Machine-learning estimates, not calculations

Formula  Space group  System  Theory  Remark  Result
wurtzite aluminum nitride  -  complex formed by W incorporated on the Al sublattice and Si incorporated on the Al sublattice  estimated HSE06 hybrid DFT  -  binding energy (positive if they attract) (Si_Al(+1) + W_Al(-1) → Si_Al–W_Al(0)) 0.75 eV
monoclinic ZrO2  P21/c  In on Zr's site next to Y on Zr's site  estimated HSE06 hybrid DFT  shallow levels aren't counted  transition level above valence band (0/-2) 1.17 eV
alpha-quartz silica  P3<sub>2</sub>21  complex formed by Li in an interstitial position and Cu in an interstitial position  ML-estimated HSE06 hybrid DFT  -  binding energy (positive if they attract) (Cu_i(-1) + Li_i(+1) → Cu_i–Li_i(0)) 1.95 eV
ceria (CeO<sub>2</sub>)  Fm-3m  complex formed by Zn incorporated on the Ce sublattice and C incorporated on the O sublattice  ML-predicted HSE06 hybrid DFT  shallow levels aren't counted  transition level above valence band (+4/+2) 2 eV
beta-Si3N4  P63/m  La on Si's site next to a vacancy of N  surrogate HSE06 hybrid DFT  shallow levels aren't counted  transition level above valence band (+2/0) 1.34 eV
2H-WSe2  P63/mmc  Ag on W's site next to N on Se's site  ML-predicted HSE06 hybrid DFT  shallow levels aren't counted  transition level above valence band (-1/-2) 0.9 eV
cubic magnesium oxide  Fm-3m  complex formed by Nb incorporated on the Mg sublattice and Hf incorporated on the Mg sublattice  ML-predicted HSE06 hybrid DFT  -  binding energy (positive if they attract) (between neutral defects) 0.83 eV
monoclinic ordered Hf<sub>0.5</sub>Zr<sub>0.5</sub>O<sub>2</sub>  Pc  complex formed by Li in an interstitial position and Li incorporated on the Zr sublattice, an ordered alloy  ML-predicted HSE06 hybrid DFT  -  binding energy (positive if they attract) (Li_Zr(-1) + Li_i(+1) → Li_Zr–Li_i(0)) 1.05 eV
wurtzite GaN  P63mc  As on Ga's site next to interstitial F  ML-estimated HSE06 hybrid DFT  -  binding energy (positive if they attract) (As_Ga(0) + F_i(-1) → As_Ga–F_i(-1)) 0.51 eV
zinc-blende cadmium telluride  -  complex formed by C incorporated on the Te sublattice and Ag incorporated on the Cd sublattice  ML-estimated HSE06 hybrid DFT  shallow levels aren't counted  transition level above valence band (+1/-1) 0.27 eV
β-Ga2O3  C2/m  Ta on Ga's site next to interstitial K  surrogate HSE06 hybrid DFT  -  binding energy (positive if they attract) (Ta_Ga(+2) + K_i(+1) → Ta_Ga–K_i(+3)) -0.67 eV
SnO2  P42/mnm  Ge migration by the interstitial mechanism, rutile, charge +2  surrogate r2SCAN meta-GGA  -  migration barrier 0.85 eV